# Approximate values from a learned model for materials that may not exist

Crystal & Symmetry & Method & Elastic constant (C12) [GPa] \\
\hline
Hf3S5 & P-1 & ML-r²SCAN+rVV10 & 36 \\
Sr8Ta2Ni4B13 & P2/m & ML-r²SCAN & 30 \\
Y8Zn7In21Ni3Au & P4/nmm & ML-r²SCAN & 47 \\
orthorhombic PtCu2CaP & Imm2, orthorhombic & ML-r²SCAN & 63 \\
Sc3CoIr5Au3 & C2/m & ML-r²SCAN & 147 \\
tetragonal PbAuLaO & P4/nmm, tetragonal & ML-r²SCAN & 53 \\
monoclinic RhFePr4 & C2/c, monoclinic & ML-r²SCAN & 33 \\
Tm2SrGe2 & P21/c & ML-r²SCAN & 35 \\
hexagonal Sn5Mn & P-62m, hexagonal & ML-r²SCAN & 41 \\
monoclinic MoSmO4F & P21/c, monoclinic & ML-r²SCAN & 61 \\
monoclinic B2NiTiO6 & P21/c, monoclinic & ML-r²SCAN+U & 140 \\
triclinic Au8IrNiAl4Zr3 & P-1, triclinic & ML-r²SCAN & 122 \\
hexagonal ordered TiCrGa0.5Al0.5 & P-6m2, hexagonal & ML-r²SCAN & 65 \\
SrTiGe3 & P63/mmc & ML-r²SCAN & 47 \\
monoclinic MoIn2MnO6 & P21, monoclinic & ML-r²SCAN+U & 134 \\
tetragonal SnCrGaO6 & P42nm, tetragonal & ML-r²SCAN+U & 193 \\
orthorhombic ZnCaBaP2 & Cmc21, orthorhombic & ML-r²SCAN+rVV10 and r²SCAN & 37 \\
KYP4O12 & P21 & ML-r²SCAN & 24 \\
GaRu5 & P-62m & ML-r²SCAN & 190 \\
Ti3Ga2Hg3S9O3 & Cmce & ML-r²SCAN & 33 \\
ZrSc2Fe8Al & P3m1 & ML-r²SCAN & 74 \\
rhombohedral Zn7Ni2La3 & R-3m, rhombohedral & ML-r²SCAN & 60 \\
hexagonal CO3 & P6322, hexagonal & ML-r²SCAN & 21 \\
tetragonal Zn3AuSr2Ge4 & P-4m2, tetragonal & ML-r²SCAN & 50 \\